Compound	Space group	Method	T$_{vis}$ of a 10 nm film [%]
Ge$_6$AuAl$_2$	Fmmm	ML-r2SCAN	18
SnNiSi	Pnma	ML-r2SCAN	16
Ba$_9$Zn$_6$IrPt$_8$	Cmc2$_1$	ML-r2SCAN	36
Ca5Cu2Au	I4/mcm	ML-r2SCAN	46
PrEr5ZrSi4	Fmm2	ML-r2SCAN	26
Al2BiS4	Imma	ML-r2SCAN+rVV10	77
BaSr7Zn8Ni4	C2/c	ML-r2SCAN	36
AgPd$_{10}$Au	P$\bar{1}$	ML-r2SCAN	24
PIr2Ga2B	P4/mmm	ML-r2SCAN	30
MgHf2Mn3N6	C2/m	ML-r2SCAN	53
Zr5Hf4Ir4	I4/m	ML-r2SCAN	25
GdSc2Ag2Mo2	R-3m	ML-r2SCAN	21